# Approximate values from a learned model for known or invented materials (not calculations)

monoclinic KCrO₃Cl [P2₁/c], P substitutional on Cr, growth conditions most conducive to defect formation
functional: ML-r2SCAN with HSE06 band edges
remark: further charges may be stable
midgap formation energy: 1.68 eV

CoSb3 [Im-3], Hg on Sb's site, in the growth that favours it most
functional: ML-r2SCAN with HSE06 band edges
remark: further charges may be stable
midgap formation energy: 1.04 eV

tetragonal ordered AlSb₀.₅P₀.₅ [I4̄2d], interstitial H atom
functional: an ML model of the study of a defect (r2SCAN, against HSE06's band edges)
remark: further charges may be stable
defect formation energy at mid-gap under the most favorable growth conditions: 1.75 eV

Cd3Te2Se [Cc], interstitial Te, in the growth that favours it most
functional: ML-r2SCAN+rVV10 with HSE06 band edges
remark: further charges may be stable
midgap formation energy: 1.90 eV

Na3Li4Ag2As3 [Cc], interstitial H
functional: an ML model of the study of a defect (r2SCAN+rVV10, against HSE06's band edges)
remark: further charges may be stable
defect formation energy at mid-gap under the most favorable growth conditions: 1.39 eV

rhombohedral Sc₂Te₂Se [R3̄m], interstitial Cu atom
functional: an ML model of the study of a defect (r2SCAN+rVV10, against HSE06's band edges)
remark: further charges may be stable
defect formation energy at mid-gap under the most favorable growth conditions: 0.40 eV

trigonal Al₁₄As₃P₁₁ [P3], S substitutional on P
functional: an ML model of the study of a defect (r2SCAN+rVV10, against HSE06's band edges, with one trapped carrier's self-interaction removed)
remark: further charges may be stable
defect formation energy at mid-gap under the most favorable growth conditions: 0.01 eV

tetragonal ordered Cd₀.₅Zn₀.₅S [P4̄m2], Pb substitutional on Cd
functional: an ML model of the study of a defect (r2SCAN, against HSE06's band edges)
remark: further charges may be stable
defect formation energy at mid-gap under the most favorable growth conditions: 0.97 eV

rhombohedral TlAuO₂ [R3̄m], Au self-interstitial, growth conditions most conducive to defect formation
functional: ML-r2SCAN with HSE06 band edges
remark: further charges may be stable
midgap formation energy: 1.76 eV

orthorhombic Tl₃PS₄ [Pnma], P antisite on the S site, growth conditions most conducive to defect formation
functional: ML-r2SCAN+rVV10 with HSE06 band edges
remark: further charges may be stable
midgap formation energy: 1.25 eV

monoclinic Nb₂O₅ [C2/c], interstitial C atom
functional: an ML model of the study of a defect (r2SCAN, against HSE06's band edges, with one trapped carrier's self-interaction removed)
remark: further charges may be stable
defect formation energy at mid-gap under the most favorable growth conditions: -1.40 eV

Mg2VN3 [Cmc21], S on N's site, in the growth that favours it most
functional: ML-r2SCAN with HSE06 band edges
remark: further charges may be stable
midgap formation energy: 1.25 eV

rhombohedral Li₄Sb₃VO₁₂ [R3], Sb-site vacancy, growth conditions most conducive to defect formation
functional: ML-r2SCAN with HSE06 band edges
remark: further charges may be stable
midgap formation energy: 6.89 eV

monoclinic Cu₂HgSiTe₃Se [Cm], Si-site vacancy, growth conditions most conducive to defect formation
functional: ML-r2SCAN+rVV10 with HSE06 band edges
remark: further charges may be stable
midgap formation energy: 1.93 eV

triclinic BaSb₂F₁₂ [P1̄], O substitutional on Sb, growth conditions most conducive to defect formation
functional: ML-r2SCAN+rVV10 with HSE06 band edges
remark: further charges may be stable
midgap formation energy: 5.38 eV

O2HfS2Se [C2/m], O on Hf's site, in the growth that favours it most
functional: ML-r2SCAN with HSE06 band edges
remark: further charges may be stable
midgap formation energy: 3.84 eV

trigonal GeO₂ [P3₁21], Sb substitutional on Ge, growth conditions most conducive to defect formation
functional: ML-r2SCAN with HSE06 band edges
remark: further charges may be stable
midgap formation energy: 0.59 eV

PbClF [P4/nmm], interstitial Ni
functional: an ML model of the study of a defect (r2SCAN+rVV10, against HSE06's band edges)
remark: further charges may be stable
defect formation energy at mid-gap under the most favorable growth conditions: 1.65 eV

orthorhombic PNF₂ [Cmc2₁], S substitutional on F, growth conditions most conducive to defect formation
functional: ML-r2SCAN+rVV10 with HSE06 band edges
remark: further charges may be stable
midgap formation energy: 1.52 eV

monoclinic Ca₂Ta₄Zn₆Sn₃N₆O₁₅ [P2₁], O-site vacancy, growth conditions most conducive to defect formation
functional: ML-r2SCAN with HSE06 band edges
remark: further charges may be stable
midgap formation energy: 1.15 eV

rhombohedral Sr₆ScAl(BO₃)₆ [R3̄], Be substitutional on B, growth conditions most conducive to defect formation
functional: ML-r2SCAN with HSE06 band edges
remark: further charges may be stable
midgap formation energy: 0.17 eV

orthorhombic CaHfS₃ [Pnma], Li substitutional on Ca, growth conditions most conducive to defect formation
functional: ML-r2SCAN with HSE06 band edges
remark: further charges may be stable
midgap formation energy: 0.50 eV

β-BeO, C substitutional on O, growth conditions most conducive to defect formation
functional: ML-r2SCAN with HSE06 band edges
remark: further charges may be stable
midgap formation energy: 4.84 eV

Ba7Mn2Nb4B2O23 [P-1], Si on Mn's site, in the growth that favours it most
functional: ML-r2SCAN with HSE06 band edges
remark: further charges may be stable
midgap formation energy: 1.08 eV

ZrS2 [P-3m1], Ta on Zr's site
functional: an ML model of the study of a defect (r2SCAN+rVV10, against HSE06's band edges)
remark: further charges may be stable
defect formation energy at mid-gap under the most favorable growth conditions: -0.05 eV

tetragonal ordered Mg₀.₄Zn₀.₆Se₀.₂S₀.₈ [I4̄m2], N substitutional on S, growth conditions most conducive to defect formation
functional: ML-r2SCAN with HSE06 band edges
remark: further charges may be stable
midgap formation energy: 1.63 eV

triclinic ordered Hf₀.₇₅Zr₀.₂₅O₂ [P1̄], interstitial H atom, growth conditions most conducive to defect formation
functional: ML-r2SCAN with HSE06 band edges
remark: further charges may be stable
midgap formation energy: 1.01 eV

orthorhombic Y₂O₃ [Cmc2₁], Ge substitutional on Y, growth conditions most conducive to defect formation
functional: ML-r2SCAN with HSE06 band edges
remark: further charges may be stable
midgap formation energy: 1.42 eV

tetragonal ordered Mg₀.₂₅Cd₀.₂₅Zn₀.₅Te [I4̄2m], N substitutional on Te, growth conditions most conducive to defect formation
functional: ML-r2SCAN+rVV10 with HSE06 band edges
remark: further charges may be stable
midgap formation energy: 1.91 eV

Ba5Se4S [Immm], K on Ba's site, in the growth that favours it most
functional: ML-r2SCAN+rVV10 with HSE06 band edges
remark: further charges may be stable
midgap formation energy: -0.09 eV

tetragonal Sr₂RhTaO₆ [I4/m], Ti substitutional on Ta, growth conditions most conducive to defect formation
functional: ML-r2SCAN with HSE06 band edges
remark: further charges may be stable
midgap formation energy: -0.43 eV

SnC2O6 [C2/c], interstitial Be
functional: an ML model of the study of a defect (r2SCAN, against HSE06's band edges)
remark: further charges may be stable
defect formation energy at mid-gap under the most favorable growth conditions: 1.06 eV